Estimates for ideal, clean interfaces

At the ML-r²SCAN+rVV10 level, a hexagonal ruthenium(10-10)/hexagonal beryllium(0001) junction shows a work per unit area to separate the interface into two free surfaces of 4.61 J/m².
According to ML-r²SCAN+rVV10, a tetragonal NbPd3(101)/WC-type molybdenum phosphide (0001) junction has a work per unit area to separate the interface into two free surfaces of 4.86 J/m².
At the ML-r²SCAN+rVV10 level, a hexagonal Ti2InN(0001)/CsCl-type PrHg(110) junction shows a work per unit area to separate the interface into two free surfaces of 2.7 J/m².
According to ML-r²SCAN+rVV10, the hafnium oxide (001) (tetragonal zirconia type)–gallium(010) interface (remark: this method failed a lab check: a work of adhesion's change between two substrates) has a reversible work per unit area to separate the interface into two free surfaces of 0.9 J/m².
According to ML-r²SCAN+rVV10, Pm-3m ScRh3(100) on R-3c LaAlO3(01-12) (remark: this method failed a lab check: work of separation) has a work per unit area to separate the interface into two free surfaces of 1.52 J/m².
According to ML-r²SCAN+rVV10, the Co2Si-type dinickel silicide (101)–beryllium(0001) interface (remark: this method has passed no lab check, and failed one on pairs that react) has a reversible work per unit area to separate the interface into two free surfaces of 3.38 J/m².
At the ML-r²SCAN+rVV10 level, a bcc niobium(110)/foordite tin niobate (100) junction (remark: this method failed a lab check: work of separation) shows a work per unit area to separate the interface into two free surfaces of 1.49 J/m².
According to ML-r²SCAN+rVV10, the rutile-type ruthenium dioxide (100)–lead(001) interface (remark: this method has passed no lab check, and failed one on pairs that react) has a reversible work per unit area to separate the interface into two free surfaces of 1.18 J/m².
According to ML-r²SCAN+rVV10, P6222 NbGe2(10-11) on Fm-3m TiC(100) has a work per unit area to separate the interface into two free surfaces of 2.05 J/m².
At the ML-r²SCAN+rVV10 level, a trigonal platinum diselenide (0001)/rhombohedral antimony(01-15) junction shows a work per unit area to separate the interface into two free surfaces of 0.28 J/m².
At the ML-r²SCAN+rVV10 level, Fd-3m YIr2(110) on F-43m AlSb(110) (remark: this method failed a lab check: work of separation) shows a work per unit area to separate the interface into two free surfaces of 2.87 J/m².
According to ML-r²SCAN+rVV10, an α-Cr2O3(01-12)/perovskite lanthanum rhodate (110) junction has a work per unit area to separate the interface into two free surfaces of 2.12 J/m².
According to ML-r²SCAN+rVV10, a rhombohedral antimony triiodide (0001)/hexagonal zinc sulfide (10-10) [4H polytype] junction has a work per unit area to separate the interface into two free surfaces of 0.23 J/m².
According to ML-r²SCAN+rVV10, a CsCl-type PrHg(100)/tetragonal platinum(II) sulfide (101) junction (remark: this method failed a lab check: work of separation) has a work per unit area to separate the interface into two free surfaces of 3.02 J/m².
At the ML-r²SCAN+rVV10 level, a hexagonal magnesium(0001)/cubic indium phosphide (110) junction (remark: this method failed a lab check: work of separation) shows a work per unit area to separate the interface into two free surfaces of 1.07 J/m².
At the ML-r²SCAN+rVV10 level, a trigonal nickel ditelluride (0001)/cubic rubidium chloride (100) junction (remark: this method failed a lab check: work of separation) shows a work per unit area to separate the interface into two free surfaces of 0.23 J/m².